# Estimates from a network trained on simulations for real and hypothetical materials

[ML-r²SCAN+rVV10] monolayer MoSSe (Se side down) in contact with Y(10-10): unrelaxed W_sep = 1.78 J/m²
[ML-r²SCAN on a learned potential's paths] Rh2VMg in I4/mmm, tetragonal, Rh vacancy hopping, path: the easiest: E_mig = 1.93 eV
[ML-r²SCAN] LaCa2Ge in Immm, orthorhombic: ΔH_f = -0.45 eV atom⁻¹
[ML-r²SCAN with HSE06 band edges] diindium trioxide in Fdd2, orthorhombic, substitutional C impurity at the O site (C(O)) (remark: further charges may be stable): (0/-) defect level above the top of the valence band = 2.33 eV